Values estimated by a neural network for real and hypothetical materials.

At the ML-r²SCAN with HSE06 band edges level, a Ba antisite on the Y site in cubic BaY₂O₄ (Fd-3m) (remark: further charges may be stable) shows a (−/0) thermodynamic transition level above the valence band edge of 0.98 eV.

At the ML-DFT-r2SCAN level, the (11-21) surface of MnRhGe (P-62m) shows a sulfur adsorption energy calculated with the r²SCAN functional of -1.81 eV.

At the ML-DFT-r2SCAN level, the (010) face of orthorhombic CuAu₂O₄ (Cmmm) shows an E_vac − E_VBM of 6.39 eV.

According to ML-r²SCAN+rVV10 with HSE06 band edges, I4/mcm V5Si3(100) on R-3c Al2O3(0001) (remark: this method failed a lab check) has an E_c − E_F at the interface of 3.57 eV.

At the ML-DFT-HSE06 level, cubic Rb₂Tl₄H₃F₉ (P-43m) shows an ion-clamped dielectric constant of 2.74.

At the ML-DFT-r2SCAN level, the (0001) face of rhombohedral MnBe₄ (R-3m) shows a fluorine adsorption energy calculated with the r²SCAN functional of -1.74 eV.

According to ML-DFT-r2SCAN, the (10-11) surface of Cu4Pd3 (R-3) has a surface energy σ of 1.70 J m⁻².

At the ML-r²SCAN+rVV10 level, tetragonal Ge₉Bi₃Te₁₃Mo₄ (P4/mmm) shows a G of 35.2 GPa.

At the ML-HSE06 + spin-orbit coupling level, Si0.15625Ge0.78125Sn0.0625/In0.125Al0.875As on Ge(110) (remark: this method failed a lab check) shows a hole barrier from Si₀.₁₅₆₂₅Ge₀.₇₈₁₂₅Sn₀.₀₆₂₅ into In₀.₁₂₅Al₀.₈₇₅As of 1.06 eV.

At the ML-r²SCAN+rVV10 with HSE06 band edges level, a Si dopant on an Al site in cubic ordered AlSb₀.₂₅As₀.₇₅ (P-43m) (remark: further charges may be stable) shows a (0/+) thermodynamic transition level above the valence band edge of 1.32 eV.

According to ML-r²SCAN with HSE06's shift, amorphous Ta-Ge-Zn-Al-O (cation ratio Ta:Ge:Zn:Al = 55:23:14:8) (remark: a learned potential made the glass; this method failed a lab check) has an estimated Tauc band gap of 4.85 eV.

At the ML-DFT-r2SCAN level, orthorhombic NiAuSn₈ (C222) shows a G of 21.3 GPa.

According to ML-r²SCAN on a learned potential's paths, Cl migration by the vacancy mechanism in Ba(OH)Cl (Pnma) (charge: 1, path: the easiest) has an activation energy for migration of 0.46 eV.

According to ML-DFT-HSE06, monoclinic CoTi₂WN₅ (C2/m) has an estimated E_gap of 0.14 eV.

At the ML-DFT-r2SCAN level, Cu2Te3USe8 (R-3m) (remark: without LO-TO splitting) shows a highest phonon wavenumber at q = 0 (without LO–TO splitting) of 214 cm⁻¹.

At the ML-HSE06 on a learned potential's paths level, O migration by the vacancy mechanism in Ba2TiO4 (I4/mmm) (charge: -2, path: the easiest) shows an activation energy for migration of 0.62 eV.